Learned estimates of DFT results for known or invented materials (not simulated directly).

- melt-quenched amorphous Zn₀.₅₂Sn₀.₃Ga₀.₁₈O₁.₃₉: ML-r²SCAN (remark: a learned potential made the glass) static relative permittivity ε_r 13.8
- Ba1 Ge4 O9 in No. 4: ML-r²SCAN mean linear CTE at 300 K 6.0 ppm/°C
- cubic LaPb₃ (110)/zircon-type NbBO₄ (100) interface: ML-r²SCAN+rVV10 with HSE06 band edges (remark: this method failed a lab check) φ_Bn 0.48 eV
- As1 N4 Y3 in No. 135, N vacancy migration, ion charge: -3, path: the easiest: ML-HSE06 on a learned potential's paths activation energy for migration 1.27 eV
- amorphous SiO₂/HfO₂ with a mixed-oxide dipole layer (50% In, 50% Sr): ML-r²SCAN (remark: a learned potential made the glass; this method failed a lab check; the HfO2 is largely crystalline) V_th shift -0.776 V
- Ag1 B1 S2 in No. 33, S antisite on the B site: ML-r²SCAN with HSE06 band edges (remark: further charges may be stable) (0/−) thermodynamic transition level above the valence band edge 1.11 eV
- Ba1 O6 Ru2 in No. 162, Ba vacancy migration, ion charge: 2, path: the easiest: ML-HSE06 on a learned potential's paths activation energy for migration 2.02 eV
- Ga1 Ir1 Si2 Sr1 in No. 119: ML-HSE06 estimated bandgap 0.00 eV
- Ac3 Bi1 Te3 in No. 161: ML-r²SCAN+rVV10 electron effective mass 0.42 mₑ
- Cd1 Hg4 Se5 in No. 119, (0 0 1) surface: ML-r²SCAN+rVV10 specific surface energy 0.26 J/m2
- C10 Si9 Sn1 in No. 156, (11-20) surface: ML-r²SCAN ionisation energy 5.41 eV
- Fe1 Ni1 Rh14 in No. 5: ML-r²SCAN estimated bandgap 0.00 eV
- K4MgBr6 in Pmmn: ML-r²SCAN static k value 6.25
- Hf2 Pd1 in No. 225, (1 1 1) surface: ML-r²SCAN specific surface energy 1.79 J/m2
- Fe1 O2 Pd1 in No. 194, native O interstitial: ML-r²SCAN with HSE06 band edges (remark: further charges may be stable) (0/−) thermodynamic transition level above the valence band edge 1.06 eV
- Ga1 Mg3 Pd4 in No. 139, (1 1 4) surface: ML-r²SCAN r2SCAN-calculated fluorine adsorption energy ΔE_F -1.56 eV
- Al1 Am1 O4 Sr1 in No. 107, missing Al atom, under the most favorable growth conditions for the defect: ML-r²SCAN with HSE06 band edges (remark: further charges may be stable) defect formation energy at mid-gap 0.97 eV
- Hf1 O6 Rh1 Sr2 in No. 14, (1 1 -2) surface: ML-r²SCAN work function 5.19 eV
- Ce(001) on YF3(001) (β-YF3 structure): ML-r²SCAN+rVV10 with HSE06 band edges φ_Bn 2.73 eV
- As5 In6 S1 in No. 12: ML-r²SCAN incompressibility 70 GPa
- orthorhombic Sr₂Sn (100) deposited on cubic LaAlO₃ (110): ML-r²SCAN+rVV10 (remark: this method failed a lab check) interfacial work of separation 0.90 J/m2
- C₈H₇BrO₄ in No. 14: ML-HSE06 estimated bandgap 3.73 eV
- RuNb2Sn7 in I4/mmm, (211) surface: ML-BEEF-vdW, on RPBE's structures adsorption energy ΔE_H calculated with the BEEF-vdW functional -0.25 eV
- Mn(BF4)F in C2/c: ML-r²SCAN+U and HSE06 static k value 4.96
- MgZnSe2 in P-4m2: ML-HSE06 estimated bandgap 2.91 eV
- Co12 Li1 Ni2 Pd2 in No. 38: ML-r²SCAN plasma frequency 5.38 eV
- C1 In2 Ir2 Ni4 in No. 123, neutral missing C atom, under carbon-rich conditions: ML-r²SCAN energy of formation -0.09 eV
- Al4 Mn1 in No. 87, (3 1 2) surface: ML-r²SCAN work function 4.17 eV
- Ta₃V deposited on Al₂O₃: ML-r²SCAN (remark: a learned potential made the glass; this method failed a lab check) eWF 3.84 eV
- P-3m1 SrMg2As2(0001) on Pnma Ir3Si4(100), fit 2: ML-r²SCAN+rVV10 (remark: this method failed a lab check) interfacial work of separation 1.79 J/m2
- melt-quenched amorphous As₃₀Sb₁₉Se₅₁: an ML model of a learned potential mass density ρ_m 4.71 g cm⁻³
- melt-quenched amorphous Si₀.₅₅Al₀.₄₅OxNy (N/(N+O) = 0.18): ML-r²SCAN+rVV10 (remark: a learned potential made the glass) material density 2.75 g cm⁻³